Machine-learning estimates, not calculations

## F-43m InAs(110) deposited on Pnma LaInO3(001)
ML-r²SCAN+rVV10 results
work of interfacial separation: 1.29 J/m^2

## Ni(001) on Sr-ended SrZrO3(010) (orthorhombic perovskite structure)
ML-r²SCAN+rVV10 results
remark: this method failed a lab check: a work of adhesion's change between two substrates
work of separation (WoS): 1.45 J/m^2

## P63/mmc Mg(10-11) on Cc Cu2SiS3(010)
ML-r²SCAN+rVV10 results
remark: this method failed a lab check: work of separation
work of interfacial separation: 1.27 J/m^2

## Fd-3m YRh2(100) deposited on I4/mmm Hf3Te2(001)
ML-r²SCAN+rVV10 results
work of interfacial separation: 1.55 J/m^2

## I4/mcm CoSn2(100) on Fm-3m Pd(111)
ML-r²SCAN+rVV10 results
work of interfacial separation: 2.9 J/m^2

## Pm-3m BaMoO3(110) deposited on Pbca PdSe2(001)
ML-r²SCAN+rVV10 results
remark: this method failed a lab check: work of separation
work of interfacial separation: 0.75 J/m^2

## Fm-3m Ir(111) deposited on Immm K2PtS2(001)
ML-r²SCAN+rVV10 results
remark: this method failed a lab check: work of separation
work of interfacial separation: 0.69 J/m^2

## P63/mmc Sr(0001) deposited on P4/mbm Hf3Si2(100)
ML-r²SCAN+rVV10 results
work of interfacial separation: 1.66 J/m^2

## Pmmn Cu3Sn(100) deposited on Fd-3m ScNi2(111)
ML-r²SCAN+rVV10 results
work of interfacial separation: 3.49 J/m^2

## P63/mmc WSe2(0001) deposited on R3m Sb2TeSe2(0001)
ML-r²SCAN+rVV10 results
work of interfacial separation: 0.28 J/m^2

## Pbcn Mo2C(111) deposited on P63/mmc Nb2AlC(0001)
ML-r²SCAN+rVV10 results
work of interfacial separation: 4.52 J/m^2

## Fm-3m CsF(100) deposited on Cmcm InPO4(112)
ML-r²SCAN+rVV10 results
work of interfacial separation: 0.54 J/m^2

## Im-3m W(110) deposited on P63/mmc TiSe(10-10)
ML-r²SCAN+rVV10 results
work of interfacial separation: 2.79 J/m^2

## Pm-3m Ba3SnO(111) deposited on F-43m AlP(100)
ML-r²SCAN+rVV10 results
remark: this method failed a lab check: work of separation
work of interfacial separation: 1.94 J/m^2

## Fm-3m LaSe(100) deposited on P42/mnm IrO2(110)
ML-r²SCAN+rVV10 results
work of interfacial separation: 3.62 J/m^2

## Im-3m Cr(110) deposited on I4/mcm Hf2Si(211)
ML-r²SCAN+rVV10 results
work of interfacial separation: 3.59 J/m^2

## F-43m InAs(110) deposited on P-4m2 AlInAs2(001) [zincblende (100)]
ML-r²SCAN+rVV10 results
work of interfacial separation: 0.62 J/m^2

## Pm-3m ScPt(110) deposited on Fm-3m LiI(100)
ML-r²SCAN+rVV10 results
remark: this method failed a lab check: work of separation
work of interfacial separation: 0.52 J/m^2

## P63/mmc Pt2B(10-10) deposited on Fm-3m PbS(100)
ML-r²SCAN+rVV10 results
remark: this method failed a lab check: work of separation
work of interfacial separation: 1.19 J/m^2

## Im-3m Ta(100) deposited on Pm-3m MgAu(110)
ML-r²SCAN+rVV10 results
work of interfacial separation: 2.91 J/m^2

## I41md NbP(001) on P63/mmc Co(0001)
ML-r²SCAN+rVV10 results
work of interfacial separation: 4.26 J/m^2

## P-3m1 Ni2In3(10-10) on P6/mmm ThIr5(11-21)
ML-r²SCAN+rVV10 results
work of interfacial separation: 3.67 J/m^2

## Im-3m Mo(110) deposited on Fm-3m Na2Te(110)
ML-r²SCAN+rVV10 results
remark: this method failed a lab check: work of separation
work of interfacial separation: 1.23 J/m^2

## P42/mnm RuO2(100) deposited on Fm-3m TiN(100)
ML-r²SCAN+rVV10 results
work of interfacial separation: 2.67 J/m^2

## I4/mcm Pt3Ge(211) on R-3m Sr3V2O8(0001)
ML-r²SCAN+rVV10 results
remark: this method failed a lab check: work of separation
work of interfacial separation: 1 J/m^2

## I41md NbP(101) deposited on Ibam Ti6Ge5(011)
ML-r²SCAN+rVV10 results
work of interfacial separation: 3.51 J/m^2

## R-3m RbLuSe2(0001) deposited on I41/a BaMoO4(112)
ML-r²SCAN+rVV10 results
work of interfacial separation: 0.35 J/m^2

## P42/mnm MoO2(101) on I4/mcm Ta5Si3(101)
ML-r²SCAN+rVV10 results
work of interfacial separation: 3.54 J/m^2

## I4/mcm Ir3Si(001) deposited on R-3m BaTiF6(10-10)
ML-r²SCAN+rVV10 results
remark: this method failed a lab check: work of separation
work of interfacial separation: 0.39 J/m^2

## C2/m Sc2Si2O7(010) deposited on Fddd RuGa2(001)
ML-r²SCAN+rVV10 results
work of interfacial separation: 1.12 J/m^2

## Pnma MoGe2(001) deposited on Pnma SrH2(100)
ML-r²SCAN+rVV10 results
remark: this method failed a lab check: work of separation
work of interfacial separation: 1.48 J/m^2

## I4/mcm Ta2B(211) on P63/mmc Os(0001)
ML-r²SCAN+rVV10 results
work of interfacial separation: 5.93 J/m^2